Machine-learning estimates, not calculations

Q: What does ML-HSE06 give for a complex of a single N interstitial and one Co atom in an interstitial position at nearest-neighbour separation in alpha-Al2O3 (R-3c)?
A: The binding energy (positive if they attract) (between neutral defects) is 4.25 eV.

Task: estimate the estimated HSE06 result for Ni at a site normally held by Si as a nearest neighbour of Ag substituting for C in 4H-SiC (remark: shallow levels aren't counted).
Answer: transition level for +2/+1 relative to the VBM 0.16 eV

Task: estimate the ML-HSE06 result for the Na-on-Hf substitution in the first coordination shell of the N_i defect in monoclinic HfO2 (P21/c).
Answer: equilibrium binding energy at the conduction band's bottom -1.28 eV